# Learned estimates of DFT results for possibly hypothetical materials (not simulated directly)

Calculations on hexagonal InV<sub>4</sub>N<sub>2</sub>S in P-6m2, no. 187 with ML-r2SCAN meta-GGA yield a hydrostatic bulk modulus of 133 GPa.
Calculations on orthorhombic Sc<sub>12</sub>AlB<sub>3</sub>O<sub>4</sub> in Cmcm, no. 63 with ML-r2SCAN meta-GGA yield a hydrostatic bulk modulus of 116 GPa.
Calculations on cubic V<sub>3</sub>Mn in Fm-3m, no. 225 with ML-r2SCAN meta-GGA yield a hydrostatic bulk modulus of 124 GPa.
Calculations on hexagonal Zr<sub>6</sub>RuBi<sub>2</sub> in P-62m, no. 189 with ML-r2SCAN meta-GGA yield a hydrostatic bulk modulus of 110 GPa.
Calculations on orthorhombic Al<sub>2</sub>SiO<sub>2</sub>S<sub>3</sub> in Pnma, no. 62 with ML-r2SCAN meta-GGA yield a hydrostatic bulk modulus of 51 GPa.
With ML-r2SCAN meta-GGA, we obtain for tetragonal Ca<sub>4</sub>La<sub>6</sub>Al<sub>8</sub>Cu<sub>9</sub>Ru<sub>3</sub> in P-4m2, no. 115 a hydrostatic bulk modulus of 62 GPa.
Calculations on monoclinic ordered Ta<sub>2.5</sub>Nb<sub>2.5</sub>Zn<sub>0.5</sub>Hg<sub>0.5</sub>S<sub>8</sub> in Cc, no. 9 with ML-r2SCAN meta-GGA yield a hydrostatic bulk modulus of 59 GPa.
Calculations on trigonal Ba<sub>2</sub>LuSe<sub>3</sub> in P-3m1, no. 164 with ML-r2SCAN+rVV10 yield a hydrostatic bulk modulus of 55 GPa.
With ML-r2SCAN meta-GGA, we obtain for monoclinic Mg<sub>2</sub>B<sub>3</sub> in C2/m, no. 12 a hydrostatic bulk modulus of 118 GPa.
With ML-r2SCAN meta-GGA, we obtain for tetragonal Fe<sub>3</sub>C<sub>4</sub>Cu in P4/mmm, no. 123 a hydrostatic bulk modulus of 211 GPa.
With ML-r2SCAN meta-GGA, we obtain for triclinic Ba<sub>2</sub>MgCrSiPO<sub>5</sub> in P-1, no. 2 a hydrostatic bulk modulus of 83 GPa.
Calculations on triclinic Sr<sub>5</sub>Hf<sub>2</sub>N<sub>6</sub> in P-1, no. 2 with ML-r2SCAN meta-GGA yield a hydrostatic bulk modulus of 74 GPa.
With ML-r2SCAN meta-GGA, we obtain for tetragonal La<sub>2</sub>MgAl<sub>3</sub>Ge<sub>4</sub> in P-4m2, no. 115 a hydrostatic bulk modulus of 71 GPa.
With ML-r2SCAN meta-GGA, we obtain for tetragonal Ba<sub>2</sub>MgRh<sub>4</sub>Ge<sub>3</sub> in P-4m2, no. 115 a hydrostatic bulk modulus of 94 GPa.
Calculations on CaFe2O4-type BaDy<sub>2</sub>S<sub>4</sub> with ML-r2SCAN meta-GGA yield a hydrostatic bulk modulus of 65 GPa.
With ML-r2SCAN meta-GGA, we obtain for orthorhombic ZrSi<sub>7</sub> in Cmcm, no. 63 a hydrostatic bulk modulus of 101 GPa.
With ML-r2SCAN meta-GGA, we obtain for cubic Ba<sub>4</sub>Pt in Pm-3m, no. 221 a hydrostatic bulk modulus of 17 GPa.
Calculations on tetragonal Ca<sub>2</sub>Cu<sub>4</sub>GeBi<sub>3</sub> in P-4m2, no. 115 with ML-r2SCAN meta-GGA yield a hydrostatic bulk modulus of 66 GPa.
With ML-r2SCAN+rVV10, we obtain for rhombohedral SnAs<sub>2</sub>S<sub>6</sub> in R3, no. 146 a hydrostatic bulk modulus of 16 GPa.
Calculations on orthorhombic RbLu<sub>3</sub>Cu<sub>3</sub>C<sub>2</sub>S<sub>9</sub> in Pmc2<sub>1</sub>, no. 26 with ML-r2SCAN meta-GGA yield a hydrostatic bulk modulus of 47 GPa.
With ML-r2SCAN meta-GGA, we obtain for HfNb2P in Cmcm a hydrostatic bulk modulus of 182 GPa.
Calculations on SrCo2SiC in Cmcm with ML-r2SCAN meta-GGA yield a hydrostatic bulk modulus of 121 GPa.
With ML-r2SCAN meta-GGA, we obtain for orthorhombic Al<sub>2</sub>Cu<sub>4</sub>Pd<sub>9</sub>Pt<sub>9</sub> in Amm2, no. 38 a hydrostatic bulk modulus of 211 GPa.
With ML-r2SCAN meta-GGA, we obtain for orthorhombic Gd<sub>5</sub>Y<sub>3</sub> in Pmmm, no. 47 a hydrostatic bulk modulus of 37 GPa.